# Learned estimates of DFT results for real and hypothetical materials (not simulated directly)

ML-r2SCAN run on NbRhNi in C2/c finished: heat of formation = -0.36 eV atom⁻¹
ML-r²SCAN+D3 run on amorphous As34Si17Te49 (remark: a learned potential made the glass) finished: formation energy per atom (ΔEf) = 0.08 eV atom⁻¹
ML-r²SCAN+rVV10 run on orthorhombic AgAc2O in Cmcm finished: shear modulus = 24.2 GPa
ML-HSE06 run on RbZn2(BO3)Cl2 in R32, Li on Zn's site (remark: further charges may be stable) finished: transition level ε(-1/0) measured from the VBM = 0.86 eV